ML estimates for real and hypothetical materials

With ML-r²SCAN, we obtain for Tl5S5Cl (Cccm) a transverse sound velocity of 1.31 km s⁻¹.
With ML-r²SCAN, we obtain for Mo2CuZn intermetallic (Cmm2) a cohesive energy (E_coh) of 4.16 eV/atom.
Calculations on Sr2CoSi2O7 (P-421m) with ML-r2SCAN+U and HSE06 yield a largest thickness-shear coupling k² of 0.2 %.
With ML-r²SCAN, we obtain for manganese cobalt silicide (MnCoSi2) (P4/mmm) a lowest Drude plasma frequency of 3.87 eV.
Calculations on MnTi2Al6 intermetallic (C2/m) with ML-r²SCAN yield a reflectivity (550 nm) of 55.4 %.
Calculations on ZnSiO3 (R-3c) with ML-r2SCAN shifted to the HSE06 gap yield a refractive index extrapolated to infinite wavelength of 1.84.
With ML-r²SCAN, we obtain for ZrNb8Ga4W intermetallic (C2/m) a max. plasma freq. of 3.62 eV.
Calculations on Si on Sn's site in Ca2SnS4 (Pnma) (in the growth that favours it most) with ML-r2SCAN+rVV10 with HSE06 band edges (remark: further charges may be stable) yield a formation energy in the -1 charge state with the Fermi level at the valence band maximum of 3.84 eV.
Calculations on thallium manganese aluminum oxide (TlMnAlO5) (Pbam) (at a temperature of 300 K) with ML-r2SCAN+U yield a thermal diffusivity of the lattice of 3.26 mm²/s.
With ML-r2SCAN+rVV10 with HSE06 band edges, we obtain for TlSe (110) on top of ilmenite-type CaSnO3 (01-12) a conduction band discontinuity ΔEc (positive if higher in TlSe) of -1.54 eV.
With ML-r2SCAN+rVV10, we obtain for RbCuScTe3 (P21/m) an interband contribution to ε2 at 3 eV of 5.39.
With ML-r²SCAN, we obtain for Gd2Fe2Zn intermetallic (P4/mbm) a μ0M of 1.198 T.
With ML-r²SCAN, we obtain for Y2Pd4GaGe3 (R3) a density of states at the Fermi energy including spin-orbit interaction of 0.475 per eV per atom.
Calculations on the (001) surface of ZnSiAs2 (I-42d) with ML-r²SCAN yield a predicted electronic band gap of the surface of 0.82 eV.
Calculations on V9Ni5Pt3 (I4/mmm) with ML-r²SCAN yield an interband contribution to ε2 at 5 eV of 8.7.
Calculations on Fe5IrGa6 (Cmmm) with ML-r²SCAN yield a net magnetic moment μ of 0.000 Bohr magnetons per atom.
Calculations on Al3MnAu4 intermetallic (R-3m) with ML-r²SCAN yield a volume-normalized absorption cross section of a small nanosphere in water (400–700 nm) of 12.5 μm²/μm³.
Calculations on barium zirconium vanadium oxide (Ba2ZrVO6) (I4/mmm) with ML-r2SCAN+U yield a stiffness matrix element C12 of 89 GPa.
Calculations on Ta3V4Mo intermetallic (Cm) with ML-r²SCAN yield a transverse sound velocity of 2.33 km s⁻¹.
Calculations on SrTb2NiO5 (Immm) (at 300 K) with ML-r2SCAN+U yield a frequency at 50% cumulative lattice thermal conductivity of 74.0 cm⁻¹.
With ML-r²SCAN, we obtain for La5YGa5Cu3 intermetallic (P-3m1) a ρ0λ along the best axis of 26.3 ×10⁻¹⁶ Ω m².
With ML-r²SCAN, we obtain for Sr2CoAgS (P4/mmm) a Young modulus of 62 GPa.
With ML-r²SCAN, we obtain for magnesium molybdenum fluoride (Mg2MoF7) (C2) an energy of the lowest non-ferromagnetic order relative to the ferromagnetic state of -1 meV per magnetic atom.
Calculations on MnCo3Te6Pb2O18 (Pna21) with ML-r2SCAN+U yield a Curie–Weiss temperature of -19 K.